Ta₄PdO₃ in P6₃/mmc by ML-r2SCAN => plasma frequency ω_p 3.9 eV